Surrogate-model predictions for possibly hypothetical materials.

With ML-DFT-r2SCAN, we obtain for the (10-12) surface of HoScB4 (P6/mmm) a surface energy of 2.3 J/m2.
Calculations on Ba1 Hg2 Nd1 S6 (Pmc21) with ML-DFT-r2SCAN yield a mean electron mass of 0.7 m_e.
With ML-DFT-HSE06, we obtain for a (001) slab of Br3 Cs2 Cu1 (Pnma) (from the bulk band edges) an ionization energy of 4.7 eV.
With ML-DFT-r2SCAN, we obtain for a (100) slab of Al1 B31 N32 (P-43m) an ionization energy of 5.9 eV.
With ML-DFT-HSE06, we obtain for Ge0.94La0.06Ox glass (remark: a learned potential made the glass) an estimated gap with tail states of 4.8 eV.
Calculations on Fe1 K3 Mo2 O9 (Cmcm) with ML-DFT-r2SCAN yield a hole mass of 11 m_e.
With ML-DFT-r2SCAN, we obtain for Ba2La2TiTa2O12 (R-3) an estimated band gap of 3.6 eV.
With ML-DFT-r2SCAN, we obtain for Pb2 Se1 Te1 (Pna21) an electronic permittivity by r2SCAN of 17.
Calculations on the Ga0.125Al0.875As–GaSb0.3125P0.6875 heterointerface on GaAs(001) with ML-HSE06 + spin-orbit coupling (remark: this method failed a lab check) yield an electron barrier from the first layer into the second of 0.2 eV.
Calculations on K2 O7 V2 Zn1 (P-1) with ML-DFT-r2SCAN (remark: without LO-TO splitting) yield a top optical phonon of 964 cm-1.
Calculations on a (11-21) slab of Y2 Zn6 Zr1 (P6/mmm) with ML-DFT-r2SCAN yield a work function of 3.7 eV.
Calculations on ScGaO3 (P63/mmc) with ML-DFT-r2SCAN yield an electronic permittivity of 4.2.